According to ML-r²SCAN+D4, the (0001) face of trigonal Sb₃S₂Se (space group No. 164) has a surface formation energy of 0.1 J m⁻².

According to ML-DFT (r2SCAN), orthorhombic Ba₂Sc₂Te₅ (space group No. 36) has an elastic shear modulus of 17 GPa.

According to ML-r²SCAN with HSE06 band edges, a Lu/Si(111) Schottky junction, with Be segregated at the interface (remark: this method failed a lab check) has a Schottky barrier Φ_n of 0.3 eV.

At the ML-DFT (r2SCAN) level, rhombohedral NaSbF₆ (sodium hexafluoroantimonate) (space group No. 148) (remark: without LO-TO splitting) shows a maximum zone-center phonon frequency (no LO-TO splitting) of 640 cm-1.

At the ML-DFT (r2SCAN) level, rhodium in tantalum at 800 K shows a grain boundary segregation free energy of -0.6 eV.

According to ML-DFT (r2SCAN), the AlLa/ZrO₂ interface (remark: a learned potential made the glass; this method failed a lab check) has an EWF of 3.6 eV.

According to ML-r²SCAN+rVV10, Pm-3m LaAlO3(110) on Cmc21 Ca3Ti2O7(100) (remark: this method failed a lab check) has an interfacial work of separation of 1.4 J m⁻².

According to ML-r²SCAN+rVV10, LiN3O4·2H2O (space group C2/c) has an effective mass of holes of 14 m_0.

At the ML-r²SCAN+rVV10 level, amorphous Hf68Al19Ti13 oxide (remark: a learned potential made the glass) shows a formation energy per atom of -3.6 eV/atom.

According to ML-DFT (r2SCAN), trigonal MgRhAsO₆ (space group No. 163) (remark: without LO-TO splitting) has a maximum zone-center phonon frequency (no LO-TO splitting) of 712 cm-1.

According to ML-r²SCAN+rVV10, monoclinic Ag₂CdP₂S₆ (space group No. 15) has an effective mass of holes of 1.3 m_0.

According to ML-HSE06+SOC, Si0.75Ge0.15625Sn0.09375/Si on Ge(110) (remark: this method failed a lab check) has a ΔE_v (Si₀.₇₅Ge₀.₁₅₆₂₅Sn₀.₀₉₃₇₅ relative to Si) of 0.2 eV.

At the ML-DFT (r2SCAN) level, amorphous MgO-SrO (molar ratio 90:10) (remark: a learned potential made the glass) shows a zero-frequency dielectric constant of 10.

According to ML-DFT (r2SCAN), the (011) face of monoclinic Ag₄MnSb₂S₆ (space group No. 14) (from the bulk band edges) has an IP of 5.3 eV.

According to ML-DFT (r2SCAN), Co3CuC (space group Pm-3m) has a predicted VBM–CBM gap of 0.0 eV.

According to ML-r²SCAN+U, La16Ni7VO24F16 (space group P1) has a predicted VBM–CBM gap of 1.4 eV.